crystal	symmetry	method	resistivity at 300 K [μΩ cm]
Zr7Sc5Sn2B2N8	Amm2	ML-DFT-r2SCAN	31.8